ML-HSE06 predicts that Ba2Te2S5 [P-1] has an electronic dielectric constant of 7.21.
an ML model of a learned potential predicts that amorphous Al61S39 oxynitride with 39% N has a mass density (ρ) of 3.16 g/cm^3.
ML-r2SCAN predicts that Y2IrPd3Ge4 [P-4m2] has a plasma energy ħω_p of 4.38 eV.
ML-HSE06 predicts that nickel replacing zirconium in Ba6SrZr(BO3)6 [R-3] (remark: further charges may be stable) has a (0/-) charge transition level above the VBM of 1.01 eV.
ML-r2SCAN gives Ca2OCl2 [Ibam] an optical dielectric constant calculated with r2SCAN of 3.06.
ML-r2SCAN gives the (211) face of platinum rhodium sulfide (Pt2RhS6) [P42/mnm] a surface energy of 0.77 J/m².
ML-HSE06 gives Ge-Mg-O glass (cation ratio Ge:Mg = 80:20) (remark: a learned potential made the glass) an estimated Eg (with band tails) of 4.49 eV.
ML-r2SCAN predicts that La at infinite dilution in Ag (metallic silver) has a ΔH_sol (elemental solute reference) of 0.04 eV.
ML-HSE06+SOC predicts that AlSb0.5625P0.4375/In0.1875Al0.8125As0.8125Sb0.1875 on AlAs0.5P0.5(001) (remark: this method failed a lab check) has a conduction band discontinuity ΔEc (positive if higher in In0.1875Al0.8125As0.8125Sb0.1875) of 0.11 eV.
ML-r²SCAN with HSE06's shift gives Hf-Al-Y-Si-O glass (cation ratio Hf:Al:Y:Si = 62:16:15:7) (remark: a learned potential made the glass; this method failed a lab check) an estimated optical gap E_opt from Tauc extrapolation of 5.64 eV.
ML-r²SCAN+rVV10 with HSE06 band edges gives cadmium telluride (110) with a chromium antimonide (0001) overlayer (remark: this method failed a lab check) an Ec − EF at the interface of 0.22 eV.
ML-r²SCAN+rVV10 with HSE06 band edges predicts that the zinc fluoride (100)/silica(110) [I-42d] interface has a valence band discontinuity ΔEv (positive if higher in ZnF2) of -0.38 eV.
ML-r²SCAN+rVV10 gives intermetallic NdAlBi2 [C2221] (remark: 4f levels left out) an estimated E_gap of 0.00 eV.
ML-r2SCAN gives intermetallic Ca2Au4Sc3Sn [P-4m2] a compression modulus of 77 GPa.
ML-r²SCAN+rVV10 gives a lithium oxide (111)/lead iodide (0001) [4H polytype] stack (remark: this method failed a lab check) a separation work of 0.20 J/m².
ML-HSE06 gives ytterbium tin sulfide (YbSn2S4) [Cccm] an estimated E_gap of 0.00 eV.